Values estimated by a neural network for known or invented materials

ML-r²SCAN+rVV10 run on monoclinic C8H22Cl2Si3 (C2/c) finished: electron effective mass = 0.95 m_e
ML-PBEsol + spin-orbit coupling run on ScNi4In (F-43m) finished: room-temperature resistivity = 28.0 μΩ cm
ML-r²SCAN run on interface between NiSi2 and F-terminated diamond (111) finished: γ_int = -4.55 J m-2
ML-r²SCAN+rVV10 run on monoclinic BiFMg2Se3 (Pc), (1 1 -3) surface finished: IP = 5.63 eV
ML-r²SCAN+rVV10 run on BaTe (Fm-3m), (110) surface finished: γ_surf = 0.58 J m-2
ML-r²SCAN run on tetragonal Cu5GaPt2 (P4/mmm), (1 1 3) surface finished: work function φ = 4.84 eV
ML-r²SCAN+rVV10 run on Fm-3m Pt(111) on Fddd ZrSi2(010), fit 2 (remark: this method failed a lab check) finished: work per unit area to separate the interface into two free surfaces = 4.87 J m-2
ML-r²SCAN run on Ba3FeMo2O9 (P4mm) finished: bulk modulus B = 155 GPa